Approximate values: calculated results with some random noise added.

The approximate DFT-r2SCAN functional places the upper bound on the migration barrier (in all three dimensions) for nickel interstitial migration in aluminum nitride (AlN) (P63mc, No. 186, wurtzite, neutral charge state) at 1.4 eV.
Going by approximate DFT-r2SCAN, the upper bound on the migration barrier (in all three dimensions) for boron interstitial migration in zirconium dioxide (ZrO2) (P42/nmc, No. 137, tetragonal, 3+ charge state) (remark: With this defect the whole of the smaller supercell can distort from the tetragonal structure, and fall in r2SCAN by 0.2 eV) should be 1.72 eV.
For the upper bound on the migration barrier (in all three dimensions) for sulfur interstitial migration in tungsten diselenide (WSe2) (P63/mmc, No. 194, bulk 2H, neutral charge state), the approximate DFT-r2SCAN value is about 3.1 eV.
For nickel interstitial migration in LAO (LaAlO3) (R-3c, No. 167, rhombohedral, 2+ charge state) (remark: At the highest saddle the closed shell isn't the lowest electronic state; If the spin changes on the way, to 2 unpaired electrons, the barrier in r2SCAN could be as low as 2.36 eV; If the spin changes on the way, to 2 unpaired electrons, the barrier in HSE06 could be as low as 2.08 eV), the upper bound on the migration barrier (in all three dimensions) expected from approximate DFT-r2SCAN is about 3.1 eV.
According to approximate DFT-r2SCAN, the upper bound on the migration barrier (in all three dimensions) for the gold–vacancy pair moving on the tantalum sublattice in tantalum nitride (TaN) (P-6m2, No. 187, WC-type) equals about 3.97 eV.
Question: For nickel interstitial migration in hafnia (HfO2) (Pca21, No. 29, polar orthorhombic, 2+ charge state, unpaired electrons: 2), what is the upper bound on the migration barrier (in all three dimensions) in approximate DFT-r2SCAN? Answer: about 3.95 eV.
Note that the approximate DFT-r2SCAN upper bound on the migration barrier (in all three dimensions) for manganese interstitial migration in HZO (HfZrO4) (Pc, No. 7, ordered ferroelectric, neutral charge state, unpaired electrons: 1) (remark: If the spin changes on the way, to 3 unpaired electrons, the barrier in r2SCAN could be as low as 1.76 eV; If the spin changes on the way, to 3 unpaired electrons, the barrier in HSE06 could be as low as 1.50 eV) is about 3.36 eV.
Checked the approximate DFT-r2SCAN upper bound on the migration barrier (in all three dimensions) for aluminum interstitial migration in lanthana (La2O3) (P-3m1, No. 164, hexagonal, 3+ charge state) (remark: The lowest form distorts the whole of the smaller supercell, so paths through it had only the larger one's lighter search; The lowest form's or the saddle's largest moves, in the smaller cell and then in HSE06, add up to over 0.8 Å, so HSE06's value is less sure) and got about 2.82 eV.
